Rough figures, taken from calculations and perturbed at random

[approximate HSE06] 2H-MoS2, oxygen replacing a sulfur atom next to a vacancy on the molybdenum site: binding energy (positive if they attract) (O_S(0) + v_Mo(0) → O_S–v_Mo(0)) = 0.28 eV
[approximate HSE06] quartz (SiO2) (P3221), Mg occupying one Si site in the first coordination shell of Ge on the Si sublattice: thermodynamic 0/-1 level above the valence band = 1.81 eV
[approximate HSE06] 4H-SiC, nearest-neighbor pair of an O_i interstitial and a Sc_Si substitution: binding energy for all-neutral constituents = 1.49 eV
[approximate HSE06] corundum (Al2O3), substitutional Mg on the Al sublattice beside C substituting for Al: fixed-charge binding energy for C_Al(0) + Mg_Al(-1) → C_Al–Mg_Al(-1) = 0.48 eV
[approximate HSE06] InGaZnO4 (P2/m), Ga at a Zn site next to Sn in place of one In atom, an ordered alloy: binding energy for E_F pinned at the valence band's top = -0.34 eV
[approximate HSE06] alpha-quartz GeO2, vacancy of O next to interstitial H: charge-conserving binding energy for v_O(0) + H_i(+1) → v_O–H_i(+1) = -0.1 eV
[approximate HSE06] monoclinic ZrO2 (P21/c), Ga on Zr's site next to La on Zr's site (remark: the host may rearrange around Ga_Zr–La_Zr(0)): transition level below conduction band (0/-2) = 3.58 eV
[approximate HSE06] wurtzite GaN (P63mc), nearest-neighbour configuration of Mg substituting for Ga and substitutional Al on the Ga site: binding energy in the neutral charge state = 0.09 eV
[approximate HSE06] monoclinic HfO2 (P21/c), complex of the Ba-on-Hf substitution and Sn substituting for Hf at nearest-neighbour separation (remark: the host may rearrange around Ba_Hf–Sn_Hf(0); the host may rearrange around Ba_Hf(0)): binding energy (positive if they attract) (between neutral defects) = 1.03 eV
[approximate r2SCAN] WSe2, +2 state of mobile interstitial Ge, bulk 2H (remark: r2SCAN's barrier changed by -0.14 eV from the smaller supercell to the larger, so it may not be converged in the cell's size): migration barrier (within the (0 0 1) plane) = 1.02 eV
[approximate HSE06] 2H-WS2, C on S's site next to a vacancy of S: binding energy (Fermi level at the conduction band's bottom) = 0.18 eV
[approximate HSE06] beta-Ga2O3, Ca on Ga's site next to interstitial Ga: binding energy (positive if they attract) (Ca_Ga(-1) + Ga_i(+3) → Ca_Ga–Ga_i(+2)) = 1.65 eV
[approximate HSE06] zinc-blende CdTe (F-43m), complex of the Cd monovacancy and the Ag_Cd substitutional defect at nearest-neighbour separation (remark: Ag_Cd–v_Cd can rearrange into a lower defect): position of the -1/-2 level above the VBM = 1.25 eV
[approximate HSE06] diamond cubic Si (Fd-3m), substitutional Bi on the Si sublattice next to a Cl interstitial (remark: Bi_Si–Cl_i(+2) is lower with its parts further apart): E(+2/0) − E_VBM = 0.31 eV
[approximate HSE06] sinoite (Si2N2O), Al at a Si site next to substitutional C on the N sublattice: binding energy for all-neutral constituents = 0.47 eV
[approximate r2SCAN] Y2O3, interstitial Ar atom, q = 0, bixbyite: energy barrier for diffusion (excluding formation) (in all three dimensions) = 1.39 eV
[approximate HSE06] diamond-cubic Ge (Fd-3m), F_i defect and a single In atom replacing Ge side by side: binding energy (positive if they attract) (between neutral defects) = 0.85 eV
[approximate r2SCAN] fcc Au, Au-site Mn with an adjacent Au vacancy: activation energy for migration (in all three dimensions) = 0.65 eV
[approximate HSE06] bixbyite In2O3 (Ia-3), Zr on In's site next to interstitial O: Fermi-level-dependent binding energy at mid-gap = 0.66 eV
[approximate HSE06] zinc-blende SiGe, B_Ge-V_Ge complex, an ordered alloy (remark: B_Ge–v_Ge(-2) can rearrange into a lower defect; v_Ge(-1) can rearrange into a lower defect): binding energy (attraction positive) for B_Ge(-1) + v_Ge(-1) → B_Ge–v_Ge(-2) = -0.15 eV
[approximate HSE06] β-Si3N4, Hf occupying one Si site directly beside C occupying one Si site: +1/0 transition level relative to the CBM (downward) = 5.15 eV
[approximate HSE06] BN (F-43m), vacancy of B next to interstitial H: pair binding energy at total charge -1 = 6.24 eV
[approximate r2SCAN] ZnSe (F-43m), substitutional Sc on the Zn sublattice diffusing with a Zn vacancy in charge state -1, zinc-blende: migration enthalpy (in all three dimensions) = 1.02 eV
[approximate HSE06] wurtzite ZnO, nearest-neighbour configuration of Cl occupying one O site and the O monovacancy: charge transition level (+3/+1) below the conduction band minimum = 1.25 eV
[approximate HSE06] HfZrO4 (Pc), C_O-V_O complex, an ordered alloy: -2/-4 level, VBM-referenced = 5.75 eV
[approximate HSE06] rhombohedral LaAlO3 (R-3c), one H atom in an interstitial position as a nearest neighbour of N substituting for O: binding energy (attraction positive) for N_O(-1) + H_i(-1) → N_O–H_i(-2) = -0.02 eV
[approximate HSE06] zinc-blende GaP, nearest-neighbor pair of an extra, interstitial H atom and the P vacancy (remark: v_P–H_i can rearrange into a lower defect; v_P can rearrange into a lower defect): binding energy at E_F = mid-gap = 1.95 eV
[approximate r2SCAN] hafnon, HfSiO4, -2 state of C_O with a neighbouring V_O (remark: At the highest saddle the closed shell isn't the lowest electronic state): energy barrier for diffusion (excluding formation) (along [0 1 0]) = 3.67 eV
[approximate HSE06] hexagonal La2O3, Si on La's site next to Zr on La's site (remark: the host may rearrange around Si_La–Zr_La(+3)): binding energy (positive if they attract) (Fermi level at the host's own trapped hole's level) = 0.08 eV
[approximate HSE06] zinc-blende GaAs, copper in place of one gallium atom paired with a gallium atom occupying an arsenic site (remark: Cu_Ga–Ga_As(+2) can rearrange into a lower defect; Cu_Ga–Ga_As can rearrange into a lower defect): depth of the +2/0 level below the CBM = 1.01 eV
[approximate HSE06] zinc-blende InP, P-on-In substitution next to Mg occupying one In site: binding energy with the Fermi level at the valence band's top = 0.46 eV
[approximate r2SCAN] C, Ni interstitial, q = 0, diamond-cubic: long-range migration barrier (in all three dimensions) = 0.76 eV